Machine-learning estimates, not calculations

Crystal; System; Functional; E_bind ((Nb_Hf-Hf_i)^3- formed from Nb_Hf^- + Hf_i^2-, > 0 is attractive) [eV]
ferroelectric orthorhombic HfO2; defect pair of substitutional niobium on the hafnium site and a native hafnium interstitial (Nb_Hf–Hf_i); ML-predicted HSE06; 1.41